Estimated by a model fitted to DFT

[ML-estimated HSE06] α-Al2O3, Ag–Mg defect pair (AgAl–MgAl): binding energy (positive if they attract) (Ag_Al(+1) + Mg_Al(0) → Ag_Al–Mg_Al(+1)) = 0.55 eV
[surrogate HSE06] wurtzite GaN in P63mc, Br on N's site next to P on N's site: binding energy (positive if they attract) (between neutral defects) = 0.13 eV
[ML-predicted HSE06] beta-SiC, Cl–Mn defect pair (Cl_C–Mn_i): binding energy (positive if they attract) (between neutral defects) = 1.01 eV
[estimated HSE06] monoclinic HfO2 in P21/c, Li–H defect pair (Li_Hf–H_i): binding energy (positive if they attract) (between neutral defects) = 5.42 eV
[ML-predicted HSE06] hexagonal La2O3, Fe–vacancy defect pair (FeLa–VO): binding energy (positive if they attract) (Fe_La(+1) + v_O(+2) → Fe_La–v_O(+3)) = 0.32 eV
[surrogate HSE06] alpha-quartz SiO2 in P3221, Re on Si's site next to interstitial O: binding energy (positive if they attract) (Re_Si(+1) + O_i(-1) → Re_Si–O_i(0)) = 3.67 eV
[ML-predicted HSE06] zinc-blende GaAs in F-43m, Al on Ga's site next to interstitial Li: binding energy (positive if they attract) (Fermi level at mid-gap) = -0.06 eV